# Surrogate-model predictions (not first-principles results)

We ran ML-DFT (r2SCAN) on Bi2MgTa5 (P4/mmm) and found that its density is 12.9 g/cm³.